Output of a DFT surrogate for known or invented materials (not first-principles results)

At the ML-r2SCAN level, the a-SiO2/a-HfO2 heterostructure with a ternary oxide interlayer of 50 cation% Ge and 50 cation% Yb (remark: a learned potential made the glass; this method failed a lab check; the HfO2 is largely crystalline) shows a threshold voltage shift ΔVth of -0.124 V.

At the ML-r2SCAN level, monoclinic BaMnN2 (P2_1/c) (remark: without LO-TO splitting) shows a top zone-centre optical mode of 728 cm⁻¹.

At the ML-HSE06 level, a Ge-site vacancy in triclinic GaAl2GeSiAs3 (P-1) (remark: further charges may be stable) shows a charge-state transition level (0/+) referenced to the VBM of 0.46 eV.

At the ML-r²SCAN+rVV10 level, Cd (0001) bonded to YVO4 (100) (remark: this method failed a lab check) shows an ideal work of separation of 0.47 J m-2.

At the ML-HSE06 on a learned potential's paths level, migration of the H interstitial in monoclinic C3H6S4 (P2_1/c) (ion charge: 2, path: the easiest) shows a migration barrier of 0.46 eV.

At the ML-r²SCAN and r²SCAN+rVV10 level, orthorhombic Sr2MgZn7Te10 (Immm) shows a static εr of 18.3.

At the ML-r2SCAN level, tetragonal La4Pt2Au (I4_1/amd) shows an estimated bandgap energy of 0.00 eV.

At the ML model of a learned potential level, glassy Ge25Sb8Te26Se41 shows a specific mass of 4.74 g/cc.